Ba6Au3Zn [P21/m], Au and Zn on each other's sites, charge: 0
functional: ML-r2SCAN meta-GGA
energy to exchange two nearby atoms: -0.01 eV

monoclinic In₂Te₃ [P2₁/c], neutral missing Te atom, μ_Te at the Te-rich limit
functional: ML-r2SCAN+rVV10
formation energy: 1.28 eV

BaCuSn12Ir8Rh3 [C2/m]
functional: ML-r2SCAN meta-GGA
bulk modulus: 137 GPa

Cu (110)–1L SnS₂ interface
functional: ML-r2SCAN+rVV10
unrelaxed work of separation: 4.36 J/m²